* NaTaO2 [P63/mmc, hexagonal], Na vacancy, in the growth regime where the defect forms most readily: ML-r2SCAN with HSE06 band edges (remark: further charges may be stable) defect formation energy with E_F halfway between the VBM and CBM -0.6 eV
* Be3ZnCdTe5 [Cc, monoclinic], Zn-site Al, in the growth regime where the defect forms most readily: ML-r2SCAN with HSE06 band edges (remark: further charges may be stable) defect formation energy with E_F halfway between the VBM and CBM 0.6 eV
* Zn3As2Se6 [I-43m], Al on Zn's site: an ML model of the study of a defect (r2SCAN+rVV10, against HSE06's band edges, with one trapped carrier's self-interaction removed) (remark: further charges may be stable) defect formation energy for a midgap Fermi level, minimized over the allowed atomic chemical potentials 0.6 eV
* SnTe [Pnma], interstitial H, in the growth that favours it most: ML-r2SCAN+rVV10 with HSE06 band edges (remark: further charges may be stable) defect formation energy with E_F halfway between the VBM and CBM 1.6 eV
* LiScTiO4 [P4122, tetragonal], Sc-site Si, in the growth regime where the defect forms most readily: ML-r2SCAN with HSE06 band edges (remark: further charges may be stable) defect formation energy with E_F halfway between the VBM and CBM -0.7 eV
* Ra2TeF2 [I4/mmm, tetragonal], Ra vacancy, in the growth regime where the defect forms most readily: ML-r2SCAN with HSE06 band edges (remark: further charges may be stable) defect formation energy with E_F halfway between the VBM and CBM 0.1 eV
* PdSiSe3 [C2/m, monoclinic], Cu interstitial: an ML model of the study of a defect (r2SCAN+rVV10, against HSE06's band edges, with one trapped carrier's self-interaction removed) (remark: further charges may be stable) defect formation energy for a midgap Fermi level, minimized over the allowed atomic chemical potentials 0.6 eV
* AgZr2F11 [Ibam, orthorhombic], F vacancy, in the growth regime where the defect forms most readily: ML-r2SCAN with HSE06 band edges (remark: further charges may be stable) defect formation energy with E_F halfway between the VBM and CBM 0.5 eV